Approximate values from a learned model:

Calculations on Ba2Li2YFeGe3 [P4/mbm] with ML-r2SCAN yield a shear modulus of 27.8 GPa.
Calculations on AgY3GeSe7 [#19] with ML-r2SCAN yield a mean electron mass of 0.89 m_e.
With ML-r2SCAN+rVV10, we obtain for Cd22Nd6Te2Se28O [#121] a hole mass of 1.31 m_e.
Calculations on V_{Cl} in Cs2TeCl6 (cesium tellurium chloride) [#14] with ML-DD-RSH-CAM (remark: further charges may be stable) yield a transition level above valence band (0/-1) of 3.40 eV.